compound; space group; theory; remark; predicted bandgap [eV]
Zn7In32CrSe24; P1; ML-HSE06 hybrid DFT; -; 0.27
SmLuMn2O6; C2; ML-GW (G0W0@r2SCAN); 4f levels left out; 1.33
Cs4MgNb2O8Rb2Te; P-3m1, trigonal; an ML model of an optimally tuned hybrid with spin-orbit coupling; -; 4.56
BaCa3S4; Cm, monoclinic; ML-DD-r2SCANH with spin-orbit coupling; -; 4.18
CoFeS7Sm3; P63, hexagonal; ML-HSE06 hybrid DFT; 4f levels left out; 1.89
Ca4Hf3TiO12; P-1; ML-DD-r2SCANH with spin-orbit coupling; -; 5.62
AgAuHO2Re3Se4; P1, triclinic; ML-HSE06 hybrid DFT; -; 1.63
Zn3MnSe4; I-42m; ML-DD-r2SCANH with spin-orbit coupling; -; 2.80
CuO3Pt; C2/m, monoclinic; ML-HSE06 hybrid DFT; -; 2.53
TcH5C7NCl9; P1, triclinic; ML-HSE06 hybrid DFT; -; 2.42
Ag2MoO12Te4; C2/c, monoclinic; ML-HSE06 hybrid DFT; -; 3.37
Bi3Br3CaO4; P-1, triclinic; ML-HSE06 hybrid DFT; -; 3.53
As3Ca3GaIn2Se3; Pmn21, orthorhombic; ML-HSE06 hybrid DFT; -; 1.21
C6H15F4NS; P-1, triclinic; ML-HSE06 hybrid DFT; -; 5.60
Ca4Fe2O9Sb2Se2; C2, monoclinic; ML-HSE06 hybrid DFT; -; 1.84
RhSb2Ti; P-3m1, trigonal; ML-HSE06 hybrid DFT; -; 0.00
BaAgTe2; P4/nmm; ML-HSE06 hybrid DFT; -; 0.00
Hg2SeTe2Zn; Cmc21, orthorhombic; ML-HSE06 hybrid DFT; -; 0.65
CaSeO3·H2O; P21/c, monoclinic; ML-HSE06 hybrid DFT; -; 6.19
Zr3TiO8; P1; ML-HSE06 hybrid DFT; -; 4.77
Be7O8Sr; Cm, monoclinic; ML-HSE06 hybrid DFT; -; 6.77
Li2BeS2; Ibam; ML-HSE06 hybrid DFT; -; 4.61
LiP3; P21/m, monoclinic; ML-HSE06 hybrid DFT; -; 1.20
UCr4Ni3O18; P21; ML-HSE06 hybrid DFT; -; 2.93
AlLaN2Nd2O7; I4mm, tetragonal; ML-HSE06 hybrid DFT; 4f levels left out; 2.17
CoLa2Sb3; P4mm, tetragonal; ML-HSE06 with spin-orbit coupling; -; 0.00
Ge3N13SmSn6; P63, hexagonal; ML-HSE06 hybrid DFT; 4f levels left out; 2.39
BrCd2Cl5Cs2; Pmc21, orthorhombic; ML-HSE06 hybrid DFT; -; 3.53
Cr2N5Sc6Ta3Ti9; Pm, monoclinic; ML-HSE06 hybrid DFT; -; 0.00
Si2La2O7; C2/m; ML-HSE06 hybrid DFT; -; 6.12
Ag3SbSe2Te2; Pmn21, orthorhombic; ML-HSE06 hybrid DFT; -; 0.53
IInSe; R3m, rhombohedral; ML-HSE06+D3; -; 1.79